Values estimated by a neural network for possibly hypothetical materials.

ML-HSE06 with spin–orbit coupling run on In0.4375Al0.5625As0.4375P0.5625/InP heterojunction on a (110) InP substrate (remark: this method failed a lab check) finished: hole barrier from the first layer into the second = 0.0 eV
ML-HSE06 with spin–orbit coupling run on In0.5Al0.0625Ga0.4375As/AlAs0.0625Sb0.9375 on GaSb(001) (remark: this method failed a lab check) finished: hole barrier from the first layer into the second = 0.0 eV
ML-HSE06 with spin–orbit coupling run on GaAs/AlP0.9375Sb0.0625 on GaAs(110) (remark: this method failed a lab check) finished: hole barrier from the first layer into the second = 0.7 eV
ML-HSE06 with spin–orbit coupling run on InSb0.4375P0.5625/Al0.5In0.5As heterojunction on a (001) InP substrate (remark: this method failed a lab check) finished: hole barrier from the first layer into the second = 0.7 eV
ML-HSE06 with spin–orbit coupling run on In0.4375Ga0.5625As/In0.5625Al0.4375P on In0.75Al0.25As(001) (remark: this method failed a lab check) finished: hole barrier from the first layer into the second = 0.5 eV
ML-HSE06 with spin–orbit coupling run on Ga0.5In0.5Sb/In0.25Al0.75As0.75Sb0.25 heterojunction on a (001) In0.125Al0.875Sb substrate (remark: this method failed a lab check) finished: hole barrier from the first layer into the second = 0.6 eV
ML-HSE06 with spin–orbit coupling run on Ga0.0625In0.9375P/AlAs heterojunction on a (001) AlAs0.8125P0.1875 substrate (remark: this method failed a lab check) finished: hole barrier from the first layer into the second = 0.2 eV
ML-HSE06 with spin–orbit coupling run on Ga0.1875In0.8125P/Ga0.5Al0.5As heterojunction on a (001) InP substrate (remark: this method failed a lab check) finished: hole barrier from the first layer into the second = -0.3 eV
ML-HSE06 with spin–orbit coupling run on Ga0.8125In0.1875P/GaAs heterojunction on a (001) GaAs substrate (remark: this method failed a lab check) finished: hole barrier from the first layer into the second = -0.4 eV
ML-HSE06 with spin–orbit coupling run on Ga0.25Al0.75Sb/InAs heterojunction on a (110) InP substrate (remark: this method failed a lab check) finished: hole barrier from the first layer into the second = 0.4 eV
ML-HSE06 with spin–orbit coupling run on In0.125Ga0.875As0.6875P0.3125/Ge heterojunction on a (110) Si0.875Sn0.125 substrate (remark: this method failed a lab check) finished: hole barrier from the first layer into the second = -0.7 eV
ML-HSE06 with spin–orbit coupling run on In0.0625Al0.9375As0.25Sb0.75/Al0.5Ga0.5As0.125Sb0.875 heterojunction on a (001) InAs0.5P0.5 substrate (remark: this method failed a lab check) finished: hole barrier from the first layer into the second = -0.3 eV
ML-HSE06 with spin–orbit coupling run on Ga0.75In0.25N/In0.1875Al0.4375Ga0.375N heterojunction on a (0001) GaN substrate (remark: this method failed a lab check) finished: hole barrier from the first layer into the second = 0.4 eV
ML-HSE06 with spin–orbit coupling run on Al0.625In0.375N/In0.125Al0.375Ga0.5N heterojunction on a (0001) AlN substrate (remark: this method failed a lab check) finished: hole barrier from the first layer into the second = 0.2 eV
ML-HSE06 with spin–orbit coupling run on CdTe/Hg0.5Zn0.4375Cd0.0625S heterojunction on a (110) GaAs substrate (remark: this method failed a lab check) finished: hole barrier from the first layer into the second = 1.6 eV
ML-HSE06 with spin–orbit coupling run on Cd0.9375Zn0.0625Se/Mg0.5Cd0.5Se heterojunction on a (001) InP substrate (remark: this method failed a lab check) finished: hole barrier from the first layer into the second = 0.4 eV
ML-HSE06 with spin–orbit coupling run on AlN/In0.25Al0.1875Ga0.5625N on GaN(10−10) (remark: this method failed a lab check) finished: hole barrier from the first layer into the second = -0.7 eV
ML-HSE06 with spin–orbit coupling run on In0.3125Ga0.6875As0.375P0.625/Mg0.3125Hg0.6875S heterojunction on a (001) InP substrate (remark: this method failed a lab check) finished: hole barrier from the first layer into the second = 0.8 eV
ML-HSE06 with spin–orbit coupling run on In0.0625Al0.1875Ga0.75Sb/MgSe0.3125Te0.6875 on InAs(001) (remark: this method failed a lab check) finished: hole barrier from the first layer into the second = 1.5 eV
ML-HSE06 with spin–orbit coupling run on Ga0.1875In0.8125As/MgS0.5Se0.1875Te0.3125 heterojunction on a (001) In0.625Al0.375As substrate (remark: this method failed a lab check) finished: hole barrier from the first layer into the second = 1.1 eV
ML-HSE06 with spin–orbit coupling run on GaSb/GaSb0.4375As0.5625 heterojunction on a (001) AlAs0.375Sb0.625 substrate (remark: this method failed a lab check) finished: hole barrier from the first layer into the second = 0.3 eV
ML-HSE06 with spin–orbit coupling run on Ge0.625Si0.375/Si0.71875Ge0.25Sn0.03125 heterojunction on a (110) Si0.9375Sn0.0625 substrate (remark: this method failed a lab check) finished: hole barrier from the first layer into the second = 0.3 eV
ML-HSE06 with spin–orbit coupling run on In0.375Ga0.625P0.125Sb0.875/Al0.25In0.75As heterojunction on a (001) InP substrate (remark: this method failed a lab check) finished: hole barrier from the first layer into the second = 0.9 eV
ML-HSE06 with spin–orbit coupling run on Al0.125In0.875P/AlSb heterojunction on a (001) GaSb substrate (remark: this method failed a lab check) finished: hole barrier from the first layer into the second = -0.5 eV